Machine-learning estimates, not calculations

| formula | theory | remark | W_sep [J/m²] |
|---|---|---|---|
| IrO₂(100) with a PaAs(100) overlayer | surrogate r²SCAN+rVV10 | - | 4.44 |
| Sr(111) on Sr-ended SrVO3(001) (cubic perovskite structure) | surrogate r²SCAN+rVV10 | this method has passed no lab check, and failed one on pairs that react | 0.84 |
| Nb₃B₄(001) with a RhSi(110) overlayer | surrogate r²SCAN+rVV10 | - | 4.07 |
| Cmcm SrSn(001) on Fd-3m C(100) | surrogate r²SCAN+rVV10 | this method failed a lab check: work of separation | 1.81 |
| P63/mmc Ru2B3(10-12) on Pm-3m LaMg(100) | surrogate r²SCAN+rVV10 | - | 3.56 |
| AgInS₂(101) with a Pr₂O₂S(0001) overlayer | surrogate r²SCAN+rVV10 | - | 0.64 |
| P6/mmm MgB2(10-11) on P42/mnm CoGa3(111) | surrogate r²SCAN+rVV10 | - | 1.95 |
| Lu₂Si₂O₇(110) with an YbPd(110) overlayer | surrogate r²SCAN+rVV10 | this method failed a lab check: work of separation | 1.26 |
| SrHfO₃(001) with a RhSi(110) overlayer | surrogate r²SCAN+rVV10 | this method failed a lab check: work of separation | 1.58 |
| Ca₃AsN(110) with a PtSi(011) overlayer | surrogate r²SCAN+rVV10 | this method failed a lab check: work of separation | 1.49 |
| Pnma ScAlO3(001) on R-3c IrF3(01-12) | surrogate r²SCAN+rVV10 | - | 2.23 |
| AgInSe₂(110) with a TiGe₂(010) overlayer | surrogate r²SCAN+rVV10 | this method failed a lab check: work of separation | 0.97 |